Y2C(10-14)/MoO3(100) contact by ML-r²SCAN+rVV10 with HSE06 band edges (remark: this method failed a lab check) => electron Schottky barrier 0.26 eV
ThN(100)/AlInP2(100) [zincblende (110)] contact by ML-r²SCAN+rVV10 with HSE06 band edges (remark: this method failed a lab check) => electron Schottky barrier 1.04 eV
Pnma PtSi(011) on P-3m1 CaO2H2(0001) by ML-r²SCAN+rVV10 with HSE06 band edges (remark: this method failed a lab check) => electron Schottky barrier 2.67 eV
Fm-3m TaC(100) on Cccm SrGa2Te4(010) by ML-r²SCAN+rVV10 with HSE06 band edges (remark: this method failed a lab check) => electron Schottky barrier -0.03 eV